Estimated by a model fitted to DFT

Si at an interstitial site next to Br on the Si sublattice in diamond cubic Si (Fd-3m) was studied in ML-HSE06 (remark: shallow levels aren't counted), where its ε(+1/0) − E_V equals 0.87 eV. Within ML-predicted HSE06, substitutional Re on the La site as a nearest neighbour of one O atom in place of a host La atom in rhombohedral LaAlO3 (R-3c) (remark: shallow levels aren't counted) is found to have a -4/-5 level relative to the VBM of 4.76 eV. Substitutional vanadium on the Si site complexed with Co in an interstitial position in 3C-SiC was studied in estimated DFT-HSE06 (remark: shallow levels aren't counted), where its transition level above valence band (+2/+1) equals 0.67 eV. Within surrogate HSE06, substitutional C on the Hf sublattice next to substitutional Ta on the Hf sublattice in m-HfO2 (remark: shallow levels aren't counted) is found to have a location of ε(+1/-1) above the valence band edge of 4.01 eV.